Estimates for ideal, clean interfaces

Ca(001) deposited on TiAl-terminated Ti₃AlC(001) (antiperovskite type) | ML-estimated r2SCAN+rVV10 (remark: this method has passed no lab check, and failed one on pairs that react) | work of separation 1.47 J/m²
Pm-3m TbZn(110) on P6/mmm TiB2(10-12) | ML-estimated r2SCAN+rVV10 | work of separation 3.17 J/m²
TiAl(101) deposited on BaF₂(111) (fluorite type) | ML-estimated r2SCAN+rVV10 (remark: this method failed a lab check: a work of adhesion's change between two substrates) | work of separation 0.65 J/m²
Fm-3m NbC(100) on R-3 Y6WO12(01-12) | ML-estimated r2SCAN+rVV10 (remark: this method failed a lab check: work of separation) | work of separation 1.18 J/m²
tetragonal TiAlN₂(001) [rock salt (100)]/hcp Lu(101̄0) interface | ML-estimated r2SCAN+rVV10 | work of separation 2.53 J/m²
orthorhombic GeF₂(100)/rhombohedral RbTmO₂(101̄4) interface | ML-estimated r2SCAN+rVV10 | work of separation 0.95 J/m²
cubic InP(110)/cubic TiPtGe(100) interface | ML-estimated r2SCAN+rVV10 | work of separation 1.82 J/m²
C15 ScNi₂(111)/hexagonal Nb₂AlC(0001) interface | ML-estimated r2SCAN+rVV10 | work of separation 4.98 J/m²
hexagonal YCu₅(0001)/hexagonal AlB₂(101̄1) interface | ML-estimated r2SCAN+rVV10 | work of separation 3 J/m²
cubic HfRu(110)/cubic V₃Sb(110) interface | ML-estimated r2SCAN+rVV10 | work of separation 4.46 J/m²
rosiaite-type PbSb₂O₆(112̄0)/SiC(111)A [F4̄3m] interface | ML-estimated r2SCAN+rVV10 | work of separation 3.87 J/m²
CsCl-type ThTe(110)/cubic LaPt₂(111) interface | ML-estimated r2SCAN+rVV10 | work of separation 2.17 J/m²
half-Heusler TaRuSb(110)/orthorhombic SnS(100) interface | ML-estimated r2SCAN+rVV10 | work of separation 1.26 J/m²
Tl(0001) deposited on Mg-terminated MgB₂(0001) (aluminium diboride type) | ML-estimated r2SCAN+rVV10 (remark: this method has passed no lab check, and failed one on pairs that react) | work of separation 1.3 J/m²
orthorhombic CaAg(010)/bcc Ta(110) interface | ML-estimated r2SCAN+rVV10 | work of separation 2.08 J/m²
I4/mmm In(101) on Cmce Ga(111) | ML-estimated r2SCAN+rVV10 | work of separation 1.24 J/m²